Estimated by a model fitted to DFT

crystal; method; remark; work of separation [J/m²]
film of lanthanum(111) (Fm-3m) on yttrium oxyfluoride (01-12) (R-3m); ML-estimated r²SCAN+rVV10; this method failed a lab check: work of separation; 1.44
film of Cu3Au(110) (Pm-3m) on Sr2GeSe4(010) (Ama2); ML-estimated r²SCAN+rVV10; this method failed a lab check: work of separation; 1.03
film of Ta2AlC(0001) (P63/mmc) on SrPd2(100) (Fd-3m); ML-estimated r²SCAN+rVV10; -; 3.38
yttrium(0001)/sodium fluoride (001); ML-estimated r²SCAN+rVV10; this method failed a lab check: a work of adhesion's change between two substrates; 0.56